Estimates from a network trained on simulations for real and hypothetical materials (not calculations).

Within ML-DFT-r2SCAN, Cu2ZrTe3 (space group C2/m) is found to have a square root of the mean-square Fermi velocity of 2.3 ×10⁵ m/s.

Within ML-DFT-r2SCAN, Y2FeIr3 (space group R-3m) is found to have a square root of the mean-square Fermi velocity of 3.6 ×10⁵ m/s.

Within ML-DFT-r2SCAN, MgPtIn5 (space group Immm) is found to have a square root of the mean-square Fermi velocity of 9 ×10⁵ m/s.

Within ML-DFT-r2SCAN, Mg2PdSi3 (space group Fmmm) is found to have a square root of the mean-square Fermi velocity of 7.3 ×10⁵ m/s.